ML estimates for materials that may not exist (not first-principles results)

## RbCaCuH4 in P21/m, monoclinic
ML-DFT-r2SCAN results
mean electron mass: 0.8 m_e

## sodium trithiocarbonate in P212121, orthorhombic
ML-DFT-r2SCAN results
mean electron mass: 2.1 m_e

## Cu3TiTa3O11 in C2221
ML-DFT-r2SCAN results
mean electron mass: 1.4 m_e

## Ag3SbO4 in P4122, tetragonal
ML-DFT-r2SCAN results
mean electron mass: 0.4 m_e

## C26H34N2O4Se4 in P-1, triclinic
ML-r2SCAN+rVV10 results
mean electron mass: 4 m_e

## Si2Cr2O7 in Cm
ML-r2SCAN+U results
mean electron mass: 4 m_e

## Li20AlRh3F32 in P63mc
ML-DFT-r2SCAN results
mean electron mass: 19 m_e

## B17H17S2 in R3
ML-r2SCAN+rVV10 results
mean electron mass: 3 m_e

## Ti3SnO8 in Cmmm, orthorhombic
ML-r2SCAN+U results
mean electron mass: 1.1 m_e

## yttrium bromide in R-3, rhombohedral
ML-r2SCAN+rVV10 results
mean electron mass: 2.1 m_e

## K3RbSn2I8 in P-6, hexagonal
ML-r2SCAN+rVV10 results
mean electron mass: 0.5 m_e

## MgZnGaS4 in P1, triclinic
ML-DFT-r2SCAN results
mean electron mass: 1.8 m_e

## C36H16I10O2 in P-1
ML-r2SCAN+rVV10 results
mean electron mass: 3 m_e

## SrGa3Cr9O19 in P63mc, hexagonal
ML-r2SCAN+U results
mean electron mass: 3 m_e

## RbY(NH2)4 in C2/c, monoclinic
ML-DFT-r2SCAN results
mean electron mass: 0.5 m_e

## calcium stannate in Imma, orthorhombic
ML-DFT-r2SCAN results
mean electron mass: 0.4 m_e

## RbNaW3O10 in Pnma, orthorhombic
ML-DFT-r2SCAN results
mean electron mass: 1.2 m_e

## SrZrF6 in R-3m
ML-DFT-r2SCAN results
mean electron mass: 7 m_e

## CaMgSiS4 in Pnma, orthorhombic
ML-DFT-r2SCAN results
mean electron mass: 0.8 m_e

## pyrochlore Sn2Nb2O7
ML-DFT-r2SCAN results
mean electron mass: 1.1 m_e

## O10H9Cl2MgN3 in P-1, triclinic
ML-r2SCAN+rVV10 results
mean electron mass: 9 m_e

## Rb3TlAu6Se5 in P-62c, hexagonal
ML-r2SCAN+rVV10 results
mean electron mass: 0.5 m_e

## Pa2N3F in C2/m, monoclinic
ML-DFT-r2SCAN results
mean electron mass: 6 m_e

## CsNa2AgCl4 in P2/m, monoclinic
ML-r2SCAN+rVV10 results
mean electron mass: 0.4 m_e

## C4H14Br2NO8Sm in P21
ML-r2SCAN+rVV10 results
mean electron mass: 5 m_e

## BeZnIn12Te20 in Cmm2, orthorhombic
ML-r2SCAN+rVV10 results
mean electron mass: 0.21 m_e

## N7H14ZnS12 in P-1, triclinic
ML-r2SCAN+U+rVV10 results
mean electron mass: 3 m_e

## CuHSO3·2H2O in P212121, orthorhombic
ML-DFT-r2SCAN results
mean electron mass: 5 m_e

## Sr3YV3O12 in Cm
ML-DFT-r2SCAN results
mean electron mass: 4 m_e

## Be2NiMn3O8 in C2/m
ML-r2SCAN+U results
mean electron mass: 1.3 m_e

## Ca2SrAl2P4 in C2/m
ML-r2SCAN+rVV10 results
mean electron mass: 0.4 m_e

## MgNi3(P2O7)2 in R-3m, rhombohedral
ML-r2SCAN+U results
mean electron mass: 21 m_e